# Machine-learning estimates for possibly hypothetical materials (not calculations)

The (0001) surface of MgGeSO6 in P-31c was studied in ML-r2SCAN+rVV10, where its ionization energy equals 6.78 eV.
The (110) surface of Zr3Ni4Bi4 in P-43m was studied in ML-r2SCAN+rVV10, where its ionization energy equals 4.20 eV.
Within ML-r2SCAN+U+rVV10, the (11-3) surface of MoSeCl3 in C2/c is found to have an ionization energy of 6.50 eV.
Within ML-r2SCAN+rVV10, the (001) surface of Mg11As4Se5 in C2/m is found to have an ionization energy of 4.62 eV.
Within ML-DFT (r2SCAN), the (100) surface of InAl3P4 in P-43m is found to have an ionization energy of 5.64 eV.
The (021) surface of SeV2O6 in C2/c was studied in ML-r2SCAN+U+rVV10, where its ionization energy equals 7.35 eV.
Within ML-DFT (r2SCAN), the (010) surface of SMoO6 in Pc is found to have an ionization energy of 8.83 eV.
The (110) surface of Na4EuSi2Se6 in C2 was studied in ML-DFT (r2SCAN), where its ionization energy equals 2.73 eV.
Within ML-DFT (r2SCAN), the (100) surface of BaPt in Fm-3m is found to have an ionization energy of 3.69 eV.
The (20-1) surface of Al4TiO8 in C2/m was studied in ML-DFT (r2SCAN), where its ionization energy equals 8.41 eV.
The (001) surface of CsFe3Se2S2 in Immm was studied in ML-DFT (r2SCAN), where its ionization energy equals 3.35 eV.
Within ML-r2SCAN+rVV10, the (110) surface of NiSiN2 in Pna21 is found to have an ionization energy of 5.16 eV.